Machine-learning estimates (not calculations).

TiCoP [#189], (21-30) facet
functional: ML-r2SCAN
hydrogen adsorption energy calculated with the r²SCAN functional: -1.14 eV

K3TaO4 [#13]
functional: ML-r2SCAN
electronic contribution to the dielectric constant from r2SCAN: 2.95

CoNi7Ir4PtRh7 [#12]
functional: ML-r2SCAN
E_f: 0.02 eV atom⁻¹

Mg2PdCl8 [#12], (001) facet, from the bulk band edges
functional: ML-HSE06
VBM depth below vacuum: 8.74 eV